Machine-learning estimates, not calculations

Crystal	Symmetry	System	Functional	Remark	Result
4H-silicon carbide	P6<sub>3</sub>mc	S<sub>C</sub>–S<sub>C</sub>	surrogate HSE06 hybrid DFT	shallow levels aren't counted	transition level above valence band (+4/+2) 1.51 eV
monoclinic hafnium oxide	P2<sub>1</sub>/c	pair made of lanthanum on the hafnium site and interstitial vanadium	ML-HSE06 hybrid DFT	shallow levels aren't counted	transition level above valence band (+1/0) 3.47 eV